Approximate values: calculated results with some random noise added.

With approximate DFT-r2SCAN, the segregation energy per point defect for a Σ13(320) grain boundary in Ir with S for its roomy atom is about -2.68 eV.
This section concerns the Sn-Sn pair (Sn_Zn–Sn_Zn) in wurtzite ZnO (P6₃mc) (remark: Sn_Zn–Sn_Zn(+4) may not be converged), whose lowest energy found at a separation of 4.56 Å relative to the nearest-neighbor pair (charge state +4) in approximate DFT-r2SCAN is -0.4 eV.
The approximate r²SCAN+rVV10 with HSE06 band edges data give the conduction-band offset (ZrSeS minus HfSe₂) for monolayer ZrSeS stacked on monolayer HfSe₂ as -0.55 eV.
If approximate DFT-HSE06 is used for the As-Si pair (As_C–Si_C) in diamond (C), the resulting (1+/1−) charge transition level above the VBM is about 4.5 eV.
The three-dimensional migration energy that approximate DFT-r2SCAN assigns to La migration by the interstitial mechanism in GeO2 (P42/mnm, rutile, charge +3) (remark: r2SCAN's barrier changed by -0.31 eV from the smaller supercell to the larger, so it may not be converged in the cell's size; In r2SCAN a form with the displaced host atom further from the guest, or the host further rearranged, lies up to 0.1 eV below the lowest compact form) is 2.2 eV.
Density functional theory with approximate HSE06 with spin–orbit coupling puts the conduction-band offset (Si₀.₉₀₆₂₅Sn₀.₀₉₃₇₅ minus Si₀.₅₆₂₅Ge₀.₄₃₇₅) for the SiGe (Ge fraction 0.4375)/SiSn (Sn fraction 0.09375) interface, pseudomorphic on Si(001) at -0.1 eV.
The approximate DFT-HSE06 prediction for the metastable (1+/0) charge transition level below the CBM of the Ge-Hf pair (Ge_Al–Hf_Al) in wurtzite AlN (P6₃mc) is 1.69 eV.
For Mg migration by the interstitial mechanism in YF3 (Pnma, orthorhombic, charge +2), the approximate DFT-HSE06 migration energy (Em) parallel to [0 1 0] is about 1.1 eV.
The value we adopt for the approximate r²SCAN with HSE06 band edges n-type barrier height of a film of La on diamond(100) (remark: this method failed its lab check) is 4.40 eV.
The entry for Nb dissolved in Mo at 500 K records the approximate DFT-r2SCAN segregation energy at the most favorable site as -0.24 eV.
Using approximate r²SCAN (VASP, relaxed), we find that the E_seg relative to the bulk for C for Si in plane 1 (site 1, with 1 Ti and 4 Si as neighbours) at a contact of amorphous Ti0.50Si0.50 on Si, wide sample 10 is about -0.34 eV.
Within the approximate DFT-HSE06 approximation, the binding energy (energy cost of separating the pair) for EF at the VBM for the N-Ti pair (N_O–Ti_Mg) in MgO (Fm3̄m) (remark: N_O(+4) may not be converged) takes the value about -1.48 eV.
Within approximate DFT-r2SCAN, the upper limit on E_mig for 3D diffusion for F diffusing interstitially in wurtzite BeO (-1 charge state) comes to about 1.1 eV.
For interfacial As-site Te in the Al₀.₅Ga₀.₅As/GaAs(001) heterostructure (1.56×10¹⁴ per cm²), we find the approximate DFT-HSE06 partitioning energy (bulk Al₀.₅Ga₀.₅As minus bulk GaAs) to be about 0.0 eV.
Using approximate DFT-HSE06, we find that the binding energy (energy cost of separating the pair) for neutral pair from neutral constituents for the Be-Li pair (Be_Ga–Liᵢ) in alpha-GaN is about 3.06 eV.
Using approximate r²SCAN (VASP, on a learned potential's structure, coarse mesh), we find that the segregation energy per point defect for a Σ27(115) grain boundary in Ir with P in hole 1 is -2.9 eV.
Using approximate r²SCAN+rVV10, we find that the W_sep for Zr(101̄0) deposited on ScN(100) (remark: this method failed a lab check: work of separation) is about 2.3 J m⁻².
